## InSb/GaSb₀.₆₈₇₅As₀.₃₁₂₅ heterostructure on a (001) GaAs substrate
ML-HSE06 + SOC results
predicted Eg(GaAs₀.₃₁₂₅Sb₀.₆₈₇₅): 0.66 eV

## AlSb₀.₁₂₅As₀.₈₇₅/InSb₀.₁₈₇₅As₀.₈₁₂₅ heterostructure on a (110) ZnSe₀.₅Te₀.₅ substrate
ML-HSE06 + SOC results
predicted Eg(InAs₀.₈₁₂₅Sb₀.₁₈₇₅): 0.142 eV

## Ga₀.₇₅Al₀.₂₅P/GaP₀.₄₃₇₅As₀.₅₆₂₅ heterostructure on a (110) InP substrate
ML-HSE06 + SOC results
predicted Eg(GaAs₀.₅₆₂₅P₀.₄₃₇₅): 0.69 eV

## Ga₀.₉₃₇₅Al₀.₀₆₂₅As/Zn₀.₆₈₇₅Hg₀.₃₁₂₅S heterostructure on a (001) GaAs substrate
ML-HSE06 + SOC results
predicted Eg(Hg₀.₃₁₂₅Zn₀.₆₈₇₅S): 1.98 eV

## Ga₀.₁₂₅Al₀.₈₇₅P/Ga₀.₀₆₂₅Al₀.₉₃₇₅As heterostructure on a (110) GaAs substrate
ML-HSE06 + SOC results
predicted Eg(Al₀.₉₃₇₅Ga₀.₀₆₂₅As): 1.95 eV

## ZnTe₀.₆₈₇₅Se₀.₃₁₂₅/In₀.₅Al₀.₅As₀.₈₇₅Sb₀.₁₂₅ heterostructure on a (001) InAs₀.₆₂₅P₀.₃₇₅ substrate
ML-HSE06 + SOC results
predicted Eg(In₀.₅Al₀.₅As₀.₈₇₅Sb₀.₁₂₅): 1.07 eV

## Ga₀.₂₅In₀.₇₅As/Al₀.₂₅In₀.₇₅As heterostructure on a (001) GaAs substrate
ML-HSE06 + SOC results
predicted Eg(In₀.₇₅Al₀.₂₅As): 0.94 eV

## Ga₀.₃₁₂₅Al₀.₆₈₇₅Sb/Al₀.₈₇₅Ga₀.₁₂₅As₀.₉₃₇₅Sb₀.₀₆₂₅ heterostructure on a (001) GaAs substrate
ML-HSE06 + SOC results
predicted Eg(Al₀.₈₇₅Ga₀.₁₂₅As₀.₉₃₇₅Sb₀.₀₆₂₅): 1.81 eV

## GaSb₀.₅₆₂₅As₀.₄₃₇₅/In₀.₂₅Al₀.₆₈₇₅Ga₀.₀₆₂₅As heterostructure on a (001) In₀.₁₂₅Al₀.₈₇₅Sb substrate
ML-HSE06 + SOC results
predicted Eg(In₀.₂₅Al₀.₆₈₇₅Ga₀.₀₆₂₅As): 0.76 eV

## AlSb₀.₃₁₂₅As₀.₆₈₇₅/Ga₀.₅₆₂₅Al₀.₄₃₇₅As heterostructure on a (001) GaAs substrate
ML-HSE06 + SOC results
predicted Eg(Al₀.₄₃₇₅Ga₀.₅₆₂₅As): 1.93 eV

## Cd₀.₈₁₂₅Zn₀.₁₈₇₅Se/Ga₀.₁₈₇₅Al₀.₈₁₂₅P heterostructure on a (001) GaAs₀.₅₆₂₅Sb₀.₄₃₇₅ substrate
ML-HSE06 + SOC results
predicted Eg(Al₀.₈₁₂₅Ga₀.₁₈₇₅P): 1.45 eV

## CdS0.125Se0.875/Al0.8125Ga0.1875Sb on Zn0.125Cd0.875Se(001)
ML-HSE06 + SOC results
predicted Eg(Al₀.₈₁₂₅Ga₀.₁₈₇₅Sb): 1.32 eV

## In₀.₂₅Al₀.₅₆₂₅Ga₀.₁₈₇₅Sb/GaSb heterostructure on a (110) InP₀.₅Sb₀.₅ substrate
ML-HSE06 + SOC results
predicted Eg(GaSb): 0.382 eV

## CdS₀.₄₃₇₅Se₀.₃₁₂₅Te₀.₂₅/In₀.₉₃₇₅Al₀.₀₆₂₅As₀.₆₈₇₅Sb₀.₃₁₂₅ heterostructure on a (001) InAs₀.₆₈₇₅Sb₀.₃₁₂₅ substrate
ML-HSE06 + SOC results
predicted Eg(In₀.₉₃₇₅Al₀.₀₆₂₅As₀.₆₈₇₅Sb₀.₃₁₂₅): 0.122 eV

## In0.5Al0.5As0.9375Sb0.0625/Al0.75In0.25As on GaAs(110)
ML-HSE06 + SOC results
predicted Eg(Al₀.₇₅In₀.₂₅As): 1.63 eV

## In₀.₆₈₇₅Ga₀.₃₁₂₅As₀.₁₈₇₅Sb₀.₈₁₂₅/Al₀.₅In₀.₅As heterostructure on a (001) InP substrate
ML-HSE06 + SOC results
predicted Eg(In₀.₅Al₀.₅As): 1.42 eV

## InAs/Al₀.₁₈₇₅Ga₀.₈₁₂₅As₀.₃₇₅Sb₀.₆₂₅ heterostructure on a (001) InP substrate
ML-HSE06 + SOC results
predicted Eg(Al₀.₁₈₇₅Ga₀.₈₁₂₅As₀.₃₇₅Sb₀.₆₂₅): 0.91 eV

## Ga₀.₂₅Al₀.₇₅As/Ga₀.₈₁₂₅Al₀.₁₈₇₅As heterostructure on a (001) In₀.₀₆₂₅Ga₀.₉₃₇₅As substrate
ML-HSE06 + SOC results
predicted Eg(Al₀.₁₈₇₅Ga₀.₈₁₂₅As): 1.47 eV

## AlAs/In₀.₁₂₅Al₀.₁₂₅Ga₀.₇₅As₀.₈₁₂₅Sb₀.₁₈₇₅ heterostructure on a (110) GaAs substrate
ML-HSE06 + SOC results
predicted Eg(In₀.₁₂₅Al₀.₁₂₅Ga₀.₇₅As₀.₈₁₂₅Sb₀.₁₈₇₅): 1.05 eV

## Ge₀.₅₆₂₅Si₀.₄₃₇₅/Al₀.₈₁₂₅In₀.₁₈₇₅P heterostructure on a (001) GaAs substrate
ML-HSE06 + SOC results
predicted Eg(In₀.₁₈₇₅Al₀.₈₁₂₅P): 1.96 eV

## GaAs0.125Sb0.875/Al0.25Ga0.75Sb on In0.0625Al0.9375As(001)
ML-HSE06 + SOC results
predicted Eg(Al₀.₂₅Ga₀.₇₅Sb): 0.67 eV

## ZnO/In0.125Al0.875N on Al0.1875Ga0.8125N(10−10)
ML-HSE06 + SOC results
predicted Eg(In₀.₁₂₅Al₀.₈₇₅N): 4.04 eV

## In₀.₁₈₇₅Al₀.₁₂₅Ga₀.₆₈₇₅Sb/Al₀.₉₃₇₅In₀.₀₆₂₅Sb heterostructure on a (001) GaSb substrate
ML-HSE06 + SOC results
predicted Eg(In₀.₀₆₂₅Al₀.₉₃₇₅Sb): 1.39 eV

## GaSb/InSb₀.₃₁₂₅P₀.₆₈₇₅ heterostructure on a (001) In₀.₁₂₅Al₀.₈₇₅Sb substrate
ML-HSE06 + SOC results
predicted Eg(InP₀.₆₈₇₅Sb₀.₃₁₂₅): 0.370 eV